Estimates, from a fitted model

For each compound: ML-estimated energy gap [eV]; ML-estimated polycrystalline bulk modulus [GPa]; ML-estimated formation enthalpy per atom [eV/atom]; ML-estimated mean atomic volume [Å³/atom]
La$_{0.99}$Nd$_{0.01}$Dy$_{3}$S$_{6}$ 2.30, 78, -2.38, 23
B$_{5}$CdCo$_{2}$HO$_{11}$ 3.64, 161, -2.18, 9.0
SnSb0.58Bi1.42Te4 0.21, 35.1, -0.25, 32
K2ZnSnSb2Se7 1.60, 21.1, -0.69, 29
Hg$_{0.5}$Bi$_{0.5}$Se 0.60, 44.0, -0.27, 27
Ga$_{1.9}$Ag$_{0.1}$Se$_{2.95}$ 2.08, 44.0, -0.77, 25
NaGdS$_{1.9}$Ga$_{0.1}$ 3.40, 47.7, -2.00, 23
AgAl$_{0.98}$In$_{0.02}$Se$_{2}$ 2.59, 57, -0.73, 24
NbS0.2O1.8 0.53, 197, -2.62, 12.3
Se$_{0.8}$S$_{0.2}$EuO$_{3}$ 2.44, 81, -2.29, 14.3
Na$_{0.9}$K$_{0.1}$F 10.74, 45.6, -2.98, 13.2
Te0.15S0.85 2.19, 11.8, -0.01, 26
O$_{7}$P 3.93, 10.1, -0.66, 15.1
Cr0.57P0.43Se2 0.99, 30.7, -0.42, 23
NaNb3(BiO3)4 3.05, 89, -2.09, 13.7
As$_{3}$Hg$_{4}$Na (R$\bar{3}$m) 0.49, 39.0, -0.07, 24